{"compound": "Ca6ZrS8", "space_group": "Fm-3m", "method": "ML-r2SCAN+rVV10", "remark": "without LO-TO splitting", "highest phonon wavenumber at q = 0 (without LO–TO splitting) [cm^-1]": 321}
{"compound": "Ni2O6PdZr", "space_group": "R3, no. 146", "method": "ML-r2SCAN+U", "remark": "without LO-TO splitting", "highest phonon wavenumber at q = 0 (without LO–TO splitting) [cm^-1]": 672}
{"compound": "CaO11Ti5", "space_group": "P21/c, no. 14", "method": "ML-r2SCANh", "remark": "without LO-TO splitting", "highest phonon wavenumber at q = 0 (without LO–TO splitting) [cm^-1]": 869}
{"compound": "Al2CaF14MgSr2", "space_group": "C2/c, no. 15", "method": "ML-r2SCAN", "remark": "without LO-TO splitting", "highest phonon wavenumber at q = 0 (without LO–TO splitting) [cm^-1]": 672}